Machine-learning estimates, not calculations

Crystal, Space group, System, Theory, Result
CuAu-I ordered InGaAs2, -, "nearest-neighbor pair of Zr substituting for In and substitutional Mo on the In sublattice, an ordered alloy", ML-estimated HSE06, binding energy at E_F = the conduction band's bottom 0.04 eV
monoclinic HfO2, P21/c, Li atom at an interstitial site beside Si on the Hf site, surrogate HSE06, binding energy with the Fermi level at mid-gap 0.9 eV
orthorhombic Si2N2O, -, vacant silicon site beside yttrium substituting for silicon, surrogate HSE06, "binding energy, neutral complex from neutral partners 2.93 eV"
wurtzite GaN, -, nearest-neighbour configuration of interstitial Ni and the C_i defect, ML-predicted HSE06, binding energy (positive if they attract) (C_i(-1) + Ni_i(0) → C_i–Ni_i(-1)) 1.06 eV
germanium, -, nearest-neighbor pair of a Fe_i interstitial and Sb at a Ge site, ML-predicted HSE06, binding energy of the pair in charge state +1 0.02 eV
cubic diamond (C), -, Cu on C's site next to a vacancy of C, surrogate HSE06, stabilization energy of the pair in Cu_C(-1) + v_C(0) → Cu_C–v_C(-1) 8.1 eV
HfZrO4, Pc, "complex of P on the Zr site and interstitial Cu, an ordered alloy", ML-predicted HSE06, binding energy for all-neutral constituents 2.38 eV
4H-SiC, P63mc, nearest-neighbour pair of an extra Co atom between lattice sites and substitutional Mo on the C site, estimated HSE06, Fermi-level-dependent binding energy at the valence band's top -1.22 eV
beta-Ga2O3, -, C on Ga's site next to Sr on Ga's site, ML-predicted HSE06, association energy for C_Ga(+1) + Sr_Ga(0) → C_Ga–Sr_Ga(+1) 1.28 eV
zinc-blende InP, -, Nb_In substitution paired with tellurium on the phosphorus site, ML-HSE06, binding energy (positive if they attract) (Fermi level at mid-gap) -0.1 eV
wurtzite AlN, -, complex of one Ga atom in place of a host N atom and substitutional Ca on the Al site at nearest-neighbour separation, ML-HSE06, reaction energy gain for Ca_Al(-1) + Ga_N(-2) → Ca_Al–Ga_N(-3) -1 eV
cubic BN, -, substitutional W on the B site and Be at an interstitial site side by side, estimated HSE06, "binding energy, neutral complex from neutral partners 2.27 eV"
diamond cubic Si, Fd-3m, H_i-Na_i pair, surrogate HSE06, binding energy of the pair in charge state +2 -0.32 eV
m-ZrO2, -, Cu on Zr's site next to Si on Zr's site, estimated HSE06, fixed-charge binding energy (q = 0) 1.01 eV
α-CaF2, -, substitutional Lu on the Ca site and the Cr_i defect side by side, surrogate HSE06, binding energy of the complex formed via Lu_Ca(+1) + Cr_i(+2) → Lu_Ca–Cr_i(+3) -0.85 eV
cubic Y2O3, Ia-3, substitutional Ca on the Y sublattice paired with a Li atom at an interstitial site, ML-HSE06, equilibrium binding energy at the conduction band's bottom -0.08 eV